Machine-learning estimates, not calculations

3C-carborundum, complex of Si-site Bi and C-site Cl by surrogate hybrid DFT (HSE06) (remark: shallow levels aren't counted) -> (2+/+) double donor level below the conduction band 0.35 eV
bixbyite diindium trioxide, complex of In-site Ta and In-site Zn by ML-predicted hybrid DFT (HSE06) (remark: shallow levels aren't counted) -> (2+/+) double donor level below the conduction band 2.39 eV